## SrZr0.25Ti0.75O3/SrGeO3 heterostructure, coherently strained to (001)-oriented PrScO3
an ML model of a dielectric-dependent hybrid + spin-orbit coupling results
remark: this method failed a lab check
hole barrier from the first layer into the second: -0.16 eV

## NaNb0.75Sb0.25O3/Ba0.5Ca0.5SnO3 heterostructure, coherently strained to (001)-oriented SrTiO3
an ML model of a dielectric-dependent hybrid + spin-orbit coupling results
remark: this method failed a lab check
hole barrier from the first layer into the second: 0.32 eV